These calculated values have been blurred a little, so none is exact.

We report the approximate r2SCAN with HSE06 band edges E$_{c}$ − E$_{F}$ at the interface for HfAl3 on InGaP2(001) (remark: this method failed its lab check) as about 1.07 eV.
For a 4H-SiC channel with an a-Al$_{0.9}$Si$_{0.1}$N$_{1.03}$ dielectric (remark: a learned potential made the glass; this method failed a lab check: barrier for electrons), we find the approximate r2SCAN with hybrid band edges conduction-band offset (Al$_{0.9}$Si$_{0.1}$N$_{1.03}$ minus 4H-SiC) to be about 0.7 eV.
Turning to a PtAl(110)/IrSb$_{3}$(110) stack (remark: this method failed a lab check: a barrier's change between two metals on one substrate), the approximate r2SCAN+rVV10 with HSE06 band edges E$_{c}$ − E$_{F}$ at the interface amounts to about 0.63 eV.
The short answer is that the approximate r2SCAN with HSE06 band edges E$_{c}$ − E$_{F}$ at the interface for Gd$_{3}$Si$_{5}$ deposited on Si(100), with Ge segregated at the interface (remark: this method failed its lab check; 4f levels left out) is 0.25 eV.
The value we adopt for the approximate r2SCAN with HSE06 band edges E$_{c}$ − E$_{F}$ at the interface of Ta2Se on O-terminated diamond(001) (remark: this method failed its lab check) is about 2.9 eV.
Using approximate r2SCAN with hybrid band edges, we find that the conduction-band offset (Ti$_{0.8}$Si$_{0.2}$O$_{1.71}$N$_{0.19}$ minus GaN) for a GaN channel with an a-Ti$_{0.8}$Si$_{0.2}$O$_{1.71}$N$_{0.19}$ dielectric (remark: a learned potential made the glass; this method failed a lab check: barrier for electrons) is about 0.47 eV.
Note on single-layer MoSSe (S side down) supported on NiSi$_{2}$(111) (remark: this method failed a lab check: a barrier's change between two contacts, against spectra): E$_{c}$ − E$_{F}$ at the interface with approximate r2SCAN+rVV10 with HSE06 band edges is 0.27 eV.
Evaluating the E$_{c}$ − E$_{F}$ at the interface for V$_{3}$Si deposited on Si(110), with N segregated at the interface (remark: this method failed its lab check) with approximate r2SCAN with HSE06 band edges gives about 0.54 eV.
